By comparison, the ML-estimated average volume per atom of NiAl2(SO)2 is 14.8 Å^3.

The ML-estimated volume per atom V₀ of CsAlFeP2HO9 is 14.6 Å³/atom at ambient temperature.

The room-temperature ML-estimated mean atomic volume in Zn2Pr3As3O14 (space group R-3m) is 13.10 Å³ per atom.

We take the ML-estimated volume per atom of Sr2Cu2TeCl2O6 to be 15.59 Å³/atom.

We note that CeBPt has an ML-estimated volume per atom of 17.17 Å³.

Yes — the room-temperature ML-estimated volume per atom of PrCo1.6Si2Ag0.4 is 16.3 Å³.

Lab notebook, p. 12: Ba2BiAlSe5, ML-estimated average atomic volume = 29.3 Å³

For the model, Bi3Fe gets an ML-estimated volume per atom of 25 Å³ per atom.